Properties predicted by machine learning for real and hypothetical materials:

Within ML-r2SCAN with HSE06 band edges, the interface between MgAg and InAlP2(001) (remark: this method failed a lab check) is found to have an electron injection barrier of 1.03 eV.
LaZn5 on InAlAs2(110) was studied in ML-r2SCAN with HSE06 band edges (remark: this method failed a lab check), where its electron injection barrier equals 0.38 eV.
the interface between YZn3 and Si(001), with Ag segregation was studied in ML-r2SCAN with HSE06 band edges (remark: this method failed a lab check), where its electron injection barrier equals 0.21 eV.
Within ML-r2SCAN with HSE06 band edges, the interface between Zr2Rh and AlN(0001) (remark: this method failed a lab check) is found to have an electron injection barrier of 2.92 eV.
α-FeSi2 on Ge(001) was studied in ML-r2SCAN with HSE06 band edges (remark: this method failed a lab check), where its electron injection barrier equals 0.65 eV.
the interface between Au and GaN(0001) was studied in ML-r2SCAN with HSE06 band edges (remark: this method failed a lab check), where its electron injection barrier equals 1.00 eV.
Within ML-r2SCAN with HSE06 band edges, the interface between YZn3 and β-Ga2O3(001) (remark: this method failed a lab check) is found to have an electron injection barrier of -0.09 eV.
Within ML-r2SCAN with HSE06 band edges, the interface between NiSb and c-BN(001) (remark: this method failed a lab check) is found to have an electron injection barrier of 3.32 eV.
Within ML-r2SCAN with HSE06 band edges, the interface between WIr and InP(001) (remark: this method failed a lab check) is found to have an electron injection barrier of 0.41 eV.
Within ML-r2SCAN with HSE06 band edges, Tm on ZnO(0001) (remark: this method failed a lab check; 4f levels left out) is found to have an electron injection barrier of 0.11 eV.
the interface between Nb3Ge and Ge(001) was studied in ML-r2SCAN with HSE06 band edges (remark: this method failed a lab check), where its electron injection barrier equals 0.53 eV.
the interface between HfIr3 and InAlAs2(110) was studied in ML-r2SCAN with HSE06 band edges (remark: this method failed a lab check), where its electron injection barrier equals 0.50 eV.